ML-HSE gives a missing Ga atom in monoclinic As2 Ga1 K3 [C2/c] (remark: further charges may be stable) a charge-state transition level (0/−) referenced to the VBM of 0.9 eV.
ML-r2SCAN with HSE06 band edges predicts that N incorporated on the Te sublattice in orthorhombic O2 Te1 [P2₁2₁2₁] (remark: further charges may be stable) has a charge-state transition level (0/−) referenced to the VBM of 1.3 eV.
ML-HSE gives In incorporated on the Zn sublattice in tetragonal As2 Si1 Zn1 [I4̄2d] (remark: further charges may be stable) a charge-state transition level (0/−) referenced to the VBM of 1.8 eV.
ML-HSE gives Mg incorporated on the Al sublattice in tetragonal Al1 Li1 S2 [I4̄2d] (remark: further charges may be stable) a charge-state transition level (0/−) referenced to the VBM of 0.8 eV.
ML-r2SCAN with HSE06 band edges gives Zn incorporated on the Cu sublattice in sulvanite-type Cu₃VSe₄ (remark: further charges may be stable) a charge-state transition level (0/−) referenced to the VBM of 1.1 eV.
ML-r2SCAN+rVV10 with HSE06 band edges predicts that Te on Ga's site in KGaTe2 [I-42d] (remark: further charges may be stable) has a charge-state transition level (0/−) referenced to the VBM of 0.9 eV.
ML-HSE predicts that N incorporated on the Te sublattice in orthorhombic Be1 Hg2 Te3 [Cmc2₁] (remark: further charges may be stable) has a charge-state transition level (0/−) referenced to the VBM of 0.0 eV.
ML-r2SCAN+rVV10 with HSE06 band edges gives Sn on Te's site in Cd2ZnTe3 [Cc] (remark: further charges may be stable) a charge-state transition level (0/−) referenced to the VBM of 0.9 eV.
ML-r2SCAN+rVV10 with HSE06 band edges gives Mg incorporated on the La sublattice in orthorhombic Cu1 Ga1 La2 Se5 [Cmc2₁] (remark: further charges may be stable) a charge-state transition level (0/−) referenced to the VBM of 0.2 eV.
ML-DD-RSH-CAM gives a missing O atom in orthorhombic Hg1 Mg2 O2 Se1 [Cmc2₁] (remark: further charges may be stable) a charge-state transition level (0/−) referenced to the VBM of 3.1 eV.
ML-r2SCAN with HSE06 band edges gives Ag on Cd's site in Cd2SiO4 [I-42d] (remark: further charges may be stable) a charge-state transition level (0/−) referenced to the VBM of 2.0 eV.
ML-DD-RSH-CAM gives Fe on Se's site in Th2Se5 [Pbcn] (remark: further charges may be stable) a charge-state transition level (0/−) referenced to the VBM of 0.6 eV.
ML-r2SCAN+rVV10 with HSE06 band edges gives Mg incorporated on the In sublattice in tetragonal In1 Na1 Si1 Te4 [I4̄] (remark: further charges may be stable) a charge-state transition level (0/−) referenced to the VBM of 0.3 eV.
ML-DD-RSH-CAM gives Sb vacancy in Al7BiSbTe3P3 [P-1] (remark: further charges may be stable) a charge-state transition level (0/−) referenced to the VBM of 0.9 eV.
ML-r2SCAN with HSE06 band edges predicts that Lu on the Pb site in orthorhombic Lu2 Pb1 S4 [Pnma] (remark: further charges may be stable) has a charge-state transition level (0/−) referenced to the VBM of 2.7 eV.
ML-HSE gives Al on Ge's site in Ge2SSe [R3m] (remark: further charges may be stable) a charge-state transition level (0/−) referenced to the VBM of 0.3 eV.
ML-r2SCAN with HSE06 band edges gives Sb on Se's site in RuFe2Se4 [P42mc] (remark: further charges may be stable) a charge-state transition level (0/−) referenced to the VBM of 0.6 eV.
ML-HSE gives a missing Ca atom in orthorhombic Bi1 C1 Ca1 F1 O4 [Pcca] (remark: further charges may be stable) a charge-state transition level (0/−) referenced to the VBM of 0.6 eV.
ML-HSE predicts that a missing Al atom in monoclinic Ag2 Al1 Ga1 S2 Se2 [C2] (remark: further charges may be stable) has a charge-state transition level (0/−) referenced to the VBM of 0.8 eV.
ML-HSE predicts that a native Br interstitial in hexagonal Br6 Ce1 La1 [P6̄] (remark: further charges may be stable) has a charge-state transition level (0/−) referenced to the VBM of 1.5 eV.
ML-r2SCAN with HSE06 band edges gives N incorporated on the S sublattice in cubic Mg3 S4 Zn1 [P4̄3m] (remark: further charges may be stable) a charge-state transition level (0/−) referenced to the VBM of 1.2 eV.
ML-HSE predicts that W incorporated on the Nb sublattice in triclinic Bi7 Nb3 O18 [P1] (remark: further charges may be stable) has a charge-state transition level (0/−) referenced to the VBM of 3.2 eV.
ML-HSE gives Li incorporated on the Sr sublattice in orthorhombic As1 Bi1 Mg1 Sr2 [Cmc2₁] (remark: further charges may be stable) a charge-state transition level (0/−) referenced to the VBM of 0.0 eV.
ML-r2SCAN with HSE06 band edges gives P incorporated on the S sublattice in triclinic Ga1 Lu5 S9 [P1̄] (remark: further charges may be stable) a charge-state transition level (0/−) referenced to the VBM of 1.0 eV.
ML-HSE predicts that a missing C atom in orthorhombic C₄H₇BrN₂Na₂O₄S [Imma] (remark: further charges may be stable) has a charge-state transition level (0/−) referenced to the VBM of 1.7 eV.
ML-HSE predicts that S on the Zn site in tetragonal S2 Sr1 Zn1 [P4/mbm] (remark: further charges may be stable) has a charge-state transition level (0/−) referenced to the VBM of 1.4 eV.
ML-r2SCAN+rVV10 with HSE06 band edges predicts that F incorporated on the S sublattice in hexagonal Cs2 Ni3 S4 [P6₃/mmc] (remark: further charges may be stable) has a charge-state transition level (0/−) referenced to the VBM of 1.9 eV.
ML-r2SCAN with HSE06 band edges gives Be incorporated on the B sublattice in monoclinic As5 B21 Ga14 P30 [Pm] (remark: further charges may be stable) a charge-state transition level (0/−) referenced to the VBM of 0.0 eV.
ML-r2SCAN with HSE06 band edges gives O on F's site in BaGeF6 [R-3m] (remark: further charges may be stable) a charge-state transition level (0/−) referenced to the VBM of 4.3 eV.
ML-HSE predicts that Nd on Ca's site in CaNp(PO4)2 [C2] (remark: further charges may be stable; 4f levels left out) has a charge-state transition level (0/−) referenced to the VBM of 3.9 eV.
ML-r2SCAN with HSE06 band edges predicts that C incorporated on the P sublattice in cubic Ga1 P1 [F4̄3m] (remark: further charges may be stable) has a charge-state transition level (0/−) referenced to the VBM of 0.0 eV.
ML-HSE gives Sb incorporated on the Ge sublattice in tetragonal Ge1 P4 Si1 Zn2 [I4̄] (remark: further charges may be stable) a charge-state transition level (0/−) referenced to the VBM of 1.9 eV.